Estimates for ideal, clean interfaces

Within surrogate r²SCAN+rVV10, cubic PbTe(110)/orthorhombic InI(111) is found to have a W_sep of 0.38 J/m2. α-V3S(101)/tetragonal MgF2(110) was studied in surrogate r²SCAN+rVV10 (remark: this method failed a lab check: work of separation), where its W_sep equals 0.85 J/m2. cubic TiRu(100)/monoclinic HfTe3(001) was studied in surrogate r²SCAN+rVV10, where its W_sep equals 2.27 J/m2. body-centered tetragonal In(001)/hexagonal Co(10-11) was studied in surrogate r²SCAN+rVV10, where its W_sep equals 2.37 J/m2. V(110) on HfSi(111) (FeB structure) was studied in surrogate r²SCAN+rVV10 (remark: this method has passed no lab check, and failed one on pairs that react), where its W_sep equals 4.13 J/m2. orthorhombic Zr2Se(100)/Heusler Co2FeGa(111) was studied in surrogate r²SCAN+rVV10, where its W_sep equals 3.04 J/m2. Cd(0001) on Si-ended Mo3Si(110) (A15 structure) was studied in surrogate r²SCAN+rVV10 (remark: this method has passed no lab check, and failed one on pairs that react), where its W_sep equals 1.44 J/m2. tetragonal Nb21S8(100)/fcc Pb(100) was studied in surrogate r²SCAN+rVV10, where its W_sep equals 1.78 J/m2. tetragonal CoSn2(101)/fcc Au(111) was studied in surrogate r²SCAN+rVV10, where its W_sep equals 1.78 J/m2. hexagonal MoS2(0001)/TiO2(101) [P42/mnm] was studied in surrogate r²SCAN+rVV10, where its W_sep equals 0.34 J/m2. Pm-3m LaZn(110) on P63/mmc Ti3AlC2(0001) was studied in surrogate r²SCAN+rVV10, where its W_sep equals 2.7 J/m2. hexagonal WC(11-20)/tetragonal BiOI(001) was studied in surrogate r²SCAN+rVV10 (remark: this method failed a lab check: work of separation), where its W_sep equals 0.72 J/m2. hexagonal MoC(11-20)/tetragonal Sn(110) was studied in surrogate r²SCAN+rVV10, where its W_sep equals 2.41 J/m2. Within surrogate r²SCAN+rVV10, cubic PbSe(100)/cubic C(111) is found to have a W_sep of 2.34 J/m2. cubic LaRu2(111)/hexagonal WB2(0001) was studied in surrogate r²SCAN+rVV10, where its W_sep equals 4.15 J/m2. tetragonal TiH2(101)/B27-TiB(001) was studied in surrogate r²SCAN+rVV10, where its W_sep equals 3.26 J/m2. Pbcn Mo2C(010) on Pnma GdAlO3(001) was studied in surrogate r²SCAN+rVV10 (remark: this method failed a lab check: work of separation), where its W_sep equals 2.45 J/m2. NiAs-type RhTe(10-11)/bcc Nb(100) was studied in surrogate r²SCAN+rVV10, where its W_sep equals 4 J/m2. Within surrogate r²SCAN+rVV10, trigonal Ni2In3(0001)/hexagonal Cr2AlC(0001) is found to have a W_sep of 3.27 J/m2. Within surrogate r²SCAN+rVV10, FeB-type ZrGe(001)/fluorite-type PtIn2(111) is found to have a W_sep of 1.66 J/m2. Within surrogate r²SCAN+rVV10, Ag(111) on Bi2O3(010) (remark: this method failed a lab check: a work of adhesion's change between two substrates) is found to have a W_sep of 0.6 J/m2. Within surrogate r²SCAN+rVV10, cubic RbCl(110)/cubic SrO(100) is found to have a W_sep of 0.29 J/m2. β-W(100)/tetragonal Mo5Ge3(110) was studied in surrogate r²SCAN+rVV10, where its W_sep equals 5.01 J/m2. Within surrogate r²SCAN+rVV10, trigonal Ag2F(01-11)/monoclinic Nb2O5(001) (remark: this method failed a lab check: work of separation) is found to have a W_sep of 1.26 J/m2. Pd(111) on WSi-ended W5Si3(110) was studied in surrogate r²SCAN+rVV10 (remark: this method has passed no lab check, and failed one on pairs that react), where its W_sep equals 4.75 J/m2. Within surrogate r²SCAN+rVV10, monoclinic Pt5Se4(001)/cubic SrTiO3(110) (remark: this method failed a lab check: work of separation) is found to have a W_sep of 0.6 J/m2. Within surrogate r²SCAN+rVV10, fcc Co(100)/fcc Pt(100) is found to have a W_sep of 5 J/m2. β-W(110)/orthorhombic P2O5(100) was studied in surrogate r²SCAN+rVV10 (remark: this method failed a lab check: work of separation), where its W_sep equals 2.22 J/m2. Within surrogate r²SCAN+rVV10, orthorhombic Y3Ge5(001)/cubic BaO(100) (remark: this method failed a lab check: work of separation) is found to have a W_sep of 0.8 J/m2. NiAl(110) on Al2SiO5(001) was studied in surrogate r²SCAN+rVV10 (remark: this method failed a lab check: a work of adhesion's change between two substrates), where its W_sep equals 1.06 J/m2. fcc Ag(100)/InSe(0001) [P63/mmc] was studied in surrogate r²SCAN+rVV10 (remark: this method failed a lab check: work of separation), where its W_sep equals 0.61 J/m2. Cmcm Pd3Te2(110) on P-3m1 NiTe2(0001) was studied in surrogate r²SCAN+rVV10, where its W_sep equals 1.03 J/m2.